Approximate values from a learned model for known or invented materials:

Li2PtO3 in Fddd by ML-r2SCAN => electronic permittivity by r2SCAN 5.21
CdCsLiO2 in C2/m by ML-r2SCAN => estimated band gap 1.98 eV
Ca2SiS4 in Pnma, Pm on Ca's site by ML-HSE06 (remark: further charges may be stable; 4f levels left out) => transition level above valence band (+1/0) 3.48 eV
Ba3Cu4Ni2 in C2/m by ML-r2SCAN => plasma frequency 3.04 eV
As2S6Sr9(100) slab in Pnma by ML-r2SCAN => surface energy 0.58 J/m²
CuCdAlTe3 in Cm by ML-r2SCAN => estimated band gap 0.99 eV
Ca2I6Sr in C2/m by ML-r2SCAN+rVV10 => mean electron mass 0.74 electron masses
Mg2TeS in R3m by ML-HSE06+D3 => electronic permittivity 4.46
Si-Ge-Se-Te glass (26 at.% Ge, 25 at.% Se and 21 at.% Te, balance Si) by ML-r2SCAN+rVV10 (remark: a learned potential made the glass) => Young's modulus 32.5 GPa
Ca2La2Se in R-3m by ML-HSE06 => estimated band gap 0.00 eV
InLa3Nb2 in R-3m by ML-r2SCAN => plasma frequency 3.14 eV
Al5Se4Si in P31m by ML-r2SCAN => estimated band gap 0.00 eV